Estimates from a network trained on simulations for real and hypothetical materials:

Within ML-HSE06 + SOC, Ge/Si$_{1-x}$Ge$_x$ (x = 0.5), pseudomorphic on Si$_{0.125}$Ge$_{0.875}$(001) (remark: this method failed a lab check) is found to have a CBO (Si$_{0.5}$Ge$_{0.5}$ relative to Ge) of -0.32 eV. Within ML-HSE06 + SOC, Al$_x$Ga$_{1-x}$Sb (x = 0.125)/Zn$_x$Mg$_{1-x}$Te (x = 0.75), pseudomorphic on InAs(001) (remark: this method failed a lab check) is found to have a CBO (Zn$_{0.75}$Mg$_{0.25}$Te relative to Al$_{0.125}$Ga$_{0.875}$Sb) of 0.50 eV. Within ML-HSE06 + SOC, In$_x$Al$_{1-x}$P (x = 0.3125)/Al$_{0.875}$Ga$_{0.125}$As$_{0.625}$Sb$_{0.375}$, pseudomorphic on GaAs(110) (remark: this method failed a lab check) is found to have a CBO (Al$_{0.875}$Ga$_{0.125}$As$_{0.625}$Sb$_{0.375}$ relative to In$_{0.3125}$Al$_{0.6875}$P) of -0.05 eV. Zn0.6875Cd0.3125Te/Cd0.875Mg0.125S0.8125Te0.1875 on AlSb(001) was studied in ML-HSE06 + SOC (remark: this method failed a lab check), where its CBO (Cd$_{0.875}$Mg$_{0.125}$S$_{0.8125}$Te$_{0.1875}$ relative to Zn$_{0.6875}$Cd$_{0.3125}$Te) equals -0.85 eV.